Surrogate-model predictions

## C2/c Cu6Sn5(100) on Fm-3m Rb2TeCl6(110)
surrogate r2SCAN+rVV10 results
remark: this method failed a lab check: work of separation
work of separation: 0.4 J/m²

## I4/mcm Ta2Ni(110) on P4/mmm FePt(001)
surrogate r2SCAN+rVV10 results
work of separation: 5.9 J/m²

## Pbcn FeAl3Si2(100) on a Fm-3m Ir(110) substrate
surrogate r2SCAN+rVV10 results
work of separation: 5 J/m²

## Cmcm TiSi2(010) on a R-3m CaGa2As2(10-14) substrate
surrogate r2SCAN+rVV10 results
remark: this method failed a lab check: work of separation
work of separation: 1.7 J/m²